Surrogate-model predictions

formula & functional & remark & W$_{sep}$ [J/m²] \\
\hline
MoP(10$\bar{1}$0) [P$\bar{6}$m2]/PbS(110) [Fm$\bar{3}$m] interface & surrogate r2SCAN+rVV10 & this method failed a lab check: work of separation & 0.84 \\
Rh(111) [Fm$\bar{3}$m]/Bi$_{2}$O$_{2}$Te(112) [I4/mmm] interface & surrogate r2SCAN+rVV10 & this method failed a lab check: work of separation & 1.85 \\
Ta$_{2}$Si(211) [I4/mcm]/C(0001) [P6$_{3}$/mmc] interface & surrogate r2SCAN+rVV10 & - & 0.48 \\
NiAl(110) in contact with B-terminated MoB$_{2}$(0001) & surrogate r2SCAN+rVV10 & this method has passed no lab check, and failed one on pairs that react & 3.29 \\